Surrogate-model predictions

## orthorhombic PtSi (101) on hexagonal Hf$_5$Ge$_3$ (10-10)
surrogate r²SCAN+rVV10 results
work of separation: 3.89 J/m2